Surrogate-model predictions

{"compound": "Ir (001) deposited on rock salt-type ZrC (001)", "method": "ML-estimated r²SCAN+rVV10", "remark": "this method has passed no lab check, and failed one on pairs that react", "work of separation [J/m²]": 3.9}
{"compound": "cubic CoSi2 (111)/tetragonal TiAl3 (001) interface", "method": "ML-estimated r²SCAN+rVV10", "work of separation [J/m²]": 3.4}
{"compound": "A15 Nb3Au (111)/trigonal BaMg2P2 (0001) interface", "method": "ML-estimated r²SCAN+rVV10", "remark": "this method failed a lab check: work of separation", "work of separation [J/m²]": 2.5}
{"compound": "tetragonal MoO2 (001)/tetragonal TeO2 (100) interface", "method": "ML-estimated r²SCAN+rVV10", "remark": "this method failed a lab check: work of separation", "work of separation [J/m²]": 1.1}
{"compound": "C15 PrPt2 (111)/hexagonal MoSe2 (0001) interface", "method": "ML-estimated r²SCAN+rVV10", "remark": "this method failed a lab check: work of separation", "work of separation [J/m²]": 1.2}
{"compound": "Pm-3m SmRh(110) on Fd-3m Lu2Ti2O7(110)", "method": "ML-estimated r²SCAN+rVV10", "remark": "this method failed a lab check: work of separation", "work of separation [J/m²]": 1.6}
{"compound": "monoclinic InNbO4 (110)/orthorhombic CdP2 (110) interface", "method": "ML-estimated r²SCAN+rVV10", "work of separation [J/m²]": 0.9}
{"compound": "bct In (001)/trigonal GeO2 (01-11) interface", "method": "ML-estimated r²SCAN+rVV10", "remark": "this method failed a lab check: work of separation", "work of separation [J/m²]": 1.9}
{"compound": "Cmcm HfSi2(001) on Fm-3m Cu(111)", "method": "ML-estimated r²SCAN+rVV10", "work of separation [J/m²]": 3}
{"compound": "P4/mmm BaNb7O9(001) on P6/mmm CoSn(10-10)", "method": "ML-estimated r²SCAN+rVV10", "work of separation [J/m²]": 1.3}
{"compound": "tetragonal YPO4 (110)/cubic KZnF3 (110) interface", "method": "ML-estimated r²SCAN+rVV10", "work of separation [J/m²]": 0.8}
{"compound": "Pm-3m VRh3(110) on Pnnm Pd2B(010)", "method": "ML-estimated r²SCAN+rVV10", "work of separation [J/m²]": 4.1}
{"compound": "hexagonal Si3N4 (0001)/rhombohedral RbLaO2 (0001) interface", "method": "ML-estimated r²SCAN+rVV10", "work of separation [J/m²]": 0.9}
{"compound": "Co2Si-type Ni2Ge (100)/tetragonal VNi3 (101) interface", "method": "ML-estimated r²SCAN+rVV10", "work of separation [J/m²]": 4.6}
{"compound": "FeB-type TiB (101)/orthorhombic RuGa2 (111) interface", "method": "ML-estimated r²SCAN+rVV10", "remark": "this method failed a lab check: work of separation", "work of separation [J/m²]": 3.9}
{"compound": "orthorhombic CoB (110)/cubic HoTe (100) interface", "method": "ML-estimated r²SCAN+rVV10", "work of separation [J/m²]": 2.3}